columbite calcium metaniobate (100)/tetragonal niobium arsenide (001) interface by ML-r2SCAN+rVV10 (remark: this method failed a lab check) -> work of separation (WoS) 1.90 J/m²
Hg0.5Zn0.125Mg0.375S0.375Se0.5Te0.125/AlGaAs (Al content 75%) heterojunction (substrate: InP(001)) by ML-HSE06+SOC (remark: this method failed a lab check) -> Ev(Hg0.5Zn0.125Mg0.375S0.375Se0.5Te0.125) - Ev(Al0.75Ga0.25As) -0.47 eV
Re on Ge(001) by ML-DFT-r2SCAN -> interfacial energy 1.48 J/m²
HfNb14Y in Cmmm by ML-DFT-r2SCAN -> plasma energy 5.45 eV